Approximate values from a learned model for possibly hypothetical materials (not first-principles results).

a-Sn<sub>16</sub>Te<sub>75</sub>Se<sub>9</sub> by ML-r2SCAN+rVV10 (remark: a learned potential made the glass) -> formation energy 0.01 eV/atom
a-Al<sub>34</sub>Sn<sub>11</sub>Sb<sub>23</sub>Te<sub>32</sub> by ML-r2SCAN+rVV10 (remark: a learned potential made the glass) -> formation energy -0.24 eV/atom
a-Si<sub>0.44</sub>Al<sub>0.37</sub>B<sub>0.19</sub>O<sub>1.067</sub>N<sub>0.436</sub> by ML-r2SCAN+rVV10 (remark: a learned potential made the glass) -> formation energy -2.35 eV/atom
Cu<sub>54</sub>Ti<sub>46</sub> metallic glass by ML-r²SCAN (remark: a learned potential made the glass) -> formation energy 0.01 eV/atom